{"formula": "Sb", "sg": "R-3m", "case": "dilute Cu solute", "xc": "ML-r2SCAN+rVV10", "enthalpy of dissolution of the solute from its elemental form [eV]": 1.14}
{"formula": "amorphous SiO2/HfO2 with a mixed-oxide dipole layer (75% Ti, 25% Sc)", "xc": "ML-r2SCAN meta-GGA", "remark": "a learned potential made the glass; this method failed a lab check; the HfO2 is largely crystalline", "Vt shift [V]": -0.066}